Properties predicted by machine learning for materials that may not exist (not calculations):

Formula & Theory & Remark & Schottky barrier to the conduction band [eV] \\
\hline
Pb(111)/CaZrO$_3$(100) contact & ML-r2SCAN+rVV10 with HSE06 band edges & this method failed a lab check & 1.54 \\
Cmcm ZrSi2(010) on P41212 SiO2(101) & ML-r2SCAN+rVV10 with HSE06 band edges & this method failed a lab check & 2.70 \\
Ta$_2$C(10$\bar{1}$0)/YScO$_3$(100) contact & ML-r2SCAN+rVV10 with HSE06 band edges & this method failed a lab check & 1.95 \\
P-62m TaN(10-11) on F-43m BP(111)B & ML-r2SCAN+rVV10 with HSE06 band edges & this method failed a lab check & 1.11 \\
CoGa$_3$(001)/BaSiF$_6$(10$\bar{1}$0) contact & ML-r2SCAN+rVV10 with HSE06 band edges & this method failed a lab check & 3.68 \\
IrSi(101)/trigonal La$_2$O$_3$(0001) contact & ML-r2SCAN+rVV10 with HSE06 band edges & this method failed a lab check & 2.05 \\
Cr$_2$AlC(0001)/CsS(010) contact & ML-r2SCAN+rVV10 with HSE06 band edges & this method failed a lab check & 1.97 \\
TiAl(110)/La$_2$O$_2$Se(0001) contact & ML-r2SCAN+rVV10 with HSE06 band edges & this method failed a lab check & 0.78 \\